Estimates, from a fitted model

For each compound: ML-estimated Hill shear modulus [GPa]; ML-estimated Debye temperature [K]; ML-estimated thermal conductivity [W/(m K)]; ML-estimated bulk modulus [gigapascals]
niobium monohydride 68 440 48.1 175
Cd2Ge 26 230 12.1 59
Cs2PdBr0.1F5.9 7.2 150 0.85 16.2
ZnKH3 14 310 2.79 18.0
MnGa3Na3Ge4 22 250 2.53 42.7
Y3Pt4N6 80 340 21.3 196
gadolinium diboride 130 560 30.3 148
Na5CuC6O (P42/n) 16 350 2.53 32.9
CaCsPS4 11 210 1.11 21.0
Ti2CSe 110 620 21.2 172
Mg7Sr2F18 39 490 3.98 79
AlMn6GeC4 90 550 6.6 166
VNi8 90 460 35.8 201
TiSi0.0985B1.8715 240 1100 71 239
HfNbMo 53 270 26.8 173
Tb0.75Tm0.25 24 170 7.9 40.3